Machine-learning estimates for known or invented materials (not calculations).

A missing O atom (v(O)) in Ba₆HfO₈ (Fm3̄m, #225) was studied in ML-r2SCAN with HSE06 band edges (remark: further charges may be stable), where its (+1/0) CTL above the VBM equals 3.7 eV.
Within ML-DD-RSH-CAM, a Sb self-interstitial (Sbᵢ) in Sb₂S₃ (P2₁/c, #14) (remark: further charges may be stable) is found to have a (+1/0) CTL above the VBM of 1.7 eV.
Within ML-HSE06, an Al dopant on a Mg site (Al(Mg)) in MgZnSe₂ (Pna2₁, #33) (remark: further charges may be stable) is found to have a (+1/0) CTL above the VBM of 3.1 eV.
Within ML-r2SCAN with HSE06 band edges, La on Ba's site in Ba3V2O8 (R-3m) (remark: further charges may be stable) is found to have a (+1/0) CTL above the VBM of 4.3 eV.